Mg3Ba2S in #69 / ML-r2SCAN / Debye sound velocity v_D 2.1 km/s
Ag2CoSnS4 in I-42m / ML-r2SCAN / Debye sound velocity v_D 2.2 km/s
NiScC2 in #38 / ML-r2SCAN / Debye sound velocity v_D 5.2 km/s
Pd6Sc5Ca in #71 / ML-r2SCAN / Debye sound velocity v_D 2.6 km/s